NaSrBP2O8 in Cc
functional: ML-r²SCAN
low-frequency dielectric constant: 6.8

CsAcCoO₄ in P2₁/m
functional: ML-r²SCAN+U and HSE06
electronic contribution to the dielectric constant: 3.51

HfPN₃ in C2/c
functional: ML-r²SCAN
B0: 214 GPa

Ca2SnSe4 in P-3m1, neutral Ca vacancy, Ca-rich
functional: ML-r²SCAN
E_form: 6.40 eV

MgS₀.₅Se₀.₅/Hg₀.₂₅Zn₀.₆₂₅Mg₀.₁₂₅S₀.₅Se₀.₅ heterojunction, pseudomorphic on Ge(110)
functional: ML-HSE06+SOC
remark: this method failed a lab check
Ec(Hg₀.₂₅Zn₀.₆₂₅Mg₀.₁₂₅S₀.₅Se₀.₅) - Ec(MgS₀.₅Se₀.₅): -1.09 eV

CaGe₂Sb₂ in P4₂mc
functional: ML-r²SCAN
estimated electronic band gap: 0.00 eV

LiVPO₄ in Cmcm
functional: ML-r²SCAN+U+rVV10 and HSE06
electronic contribution to the dielectric constant: 3.08

Ce(111) on Mo2C(101) (ζ-Fe2N structure)
functional: ML-r²SCAN+rVV10
remark: this method failed a lab check
work of separation (WoS): 3.79 J/m²

Th2Pa2O9 in P-3m1, (0001) surface
functional: ML-r²SCAN
surface energy σ: 0.87 J/m²

BaZnSiS4 in Fdd2
functional: ML-r²SCANh
electronic contribution to the dielectric constant: 4.35

fcc Au(100)/tetragonal MgF₂(110) Schottky contact
functional: ML-r²SCAN+rVV10 with HSE06 band edges
remark: this method failed a lab check
φBn: 3.16 eV

amorphous Al45Ta34Si21 oxide
functional: ML-HSE
remark: a learned potential made the glass
estimated bandgap with tail states: 4.93 eV